All results below come from a machine-learned surrogate that estimates what the named method would give; none is a calculation or measurement. Some random noise has been added.

In the case of a single Na interstitial at an interface site in the Zr3Au/Ge(001) stack (remark: an idealized interface), the segregation energy (final minus initial energy as the dopant leaves the semiconductor interior for the best interface site) from estimated r2SCAN is -1.4 eV.
When interstitial Nb at the junction of Hf2Si and SiGe(001) (remark: an idealized interface) is treated with estimated r2SCAN, the best-site segregation energy is -2.38 eV.
The entry for B on the Si sublattice sitting between the NbCr2 film and the Si(111) surface (remark: an idealized interface) records the estimated r2SCAN bulk-to-interface transfer energy (dopant energy at the best interface site minus that in the semiconductor) as -0.8 eV.
Next is the F_i defect at the Sb/SiGe(001) interface (remark: an idealized interface), where estimated r2SCAN puts the dopant segregation energy (positive if the dopant prefers the semiconductor interior to every interface site) at -1.1 eV.
Checked the estimated r2SCAN energy of segregation (dopant at the optimal interface site minus dopant in the semiconductor) for a single H interstitial at the plane of contact between Ni2Si (Co2Si type) and Ge(110) (remark: an idealized interface) and got -1.57 eV.
The interfacial segregation energy for a single Cr interstitial at the junction of CaGe (CrB type) and Si(110) (remark: an idealized interface), according to estimated r2SCAN, is about -1.0 eV.
For the TaB2 (AlB2 type)/SiGe(110) interface with the Fe interstitial (remark: an idealized interface), estimated r2SCAN gives the dopant segregation energy (positive if the dopant prefers the semiconductor interior to every interface site) as about -2.03 eV.
The estimated r2SCAN value of the interface segregation energy (lowest-energy interface site minus semiconductor bulk site) for the Ag_i defect at the ZrGa2 (relaxed from COD 1522709)/Ge(001) interface (remark: an idealized interface) is -2.15 eV.
When one Se atom in place of a host Ge atom located at the Ge(111)/Hf2Ga3 boundary (remark: an idealized interface) is treated with estimated r2SCAN, the bulk-to-interface transfer energy (dopant energy at the best interface site minus that in the semiconductor) is about -2.2 eV.
The estimated r2SCAN result for the interfacial dopant segregation energy of a substitutional Al atom at the boundary between Ge(001) and a film of CoSi2 (fluorite type) (remark: an idealized interface) is -0.45 eV.
